ML estimates for real and hypothetical materials (not first-principles results)

Calculations on NiPt3O6 (space group Cmmm) (at 300 K) with ML-r2SCAN+U yield a heat capacity weighted anharmonic linewidth percent of frequency of 0.68.